Rough figures, taken from calculations and perturbed at random

When diffusion of interstitial Ar in YOF in R-3m (rhombohedral, q = 0) is calculated with approximate DFT-r2SCAN, the (0 0 1) in-plane migration barrier is 0.95 eV.
When P on Si's site next to interstitial H in beta-Si3N4 in P63/m is calculated with approximate DFT-HSE06, the binding energy E<sub>b</sub> (P<sub>Si</sub> (q = +1) + H<sub>i</sub> (q = -1) ⇌ (P<sub>Si</sub>-H<sub>i</sub>) (q = 0), positive means attraction) is 1.8 eV.
We ran approximate DFT-HSE06 on N on O's site in alpha-quartz SiO2 in P3221 and found that its ε(0/1−) − E<sub>v</sub> is 3.67 eV.
We ran approximate DFT-HSE06 on a nearest-neighbor H<sub>i</sub>–Al<sub>Si</sub> pair in HfSiO<sub>4</sub> in I4<sub>1</sub>/amd and found that its ε(1+/0) − E<sub>v</sub> is 0.63 eV.
We ran approximate DFT-r2SCAN on diffusion of interstitial B in Ge in Fd-3m (diamond-cubic, q = +1) and found that its migration barrier for 3D diffusion is 0.34 eV.
When diffusion of interstitial Ta in BAs in F-43m (zinc-blende, q = 0, unpaired electrons: 1) is calculated with approximate DFT-r2SCAN, the migration barrier for 3D diffusion is 2.98 eV.
When a nearest-neighbor Zn<sub>Al</sub>–Ga<sub>Al</sub> pair in wurtzite AlN in P6<sub>3</sub>mc is calculated with approximate DFT-HSE06, the binding energy E<sub>b</sub> (neutral pair from neutral constituents, positive means attraction) is 0.47 eV.
When a nearest-neighbor N<sub>O</sub>–Ge<sub>In</sub> pair in bixbyite In<sub>2</sub>O<sub>3</sub> in Ia-3 is calculated with approximate DFT-HSE06, the binding energy E<sub>b</sub> (Ge<sub>In</sub> (q = +1) + N<sub>O</sub> (q = -1) ⇌ (Ge<sub>In</sub>-N<sub>O</sub>) (q = 0), positive means attraction) is 0.38 eV.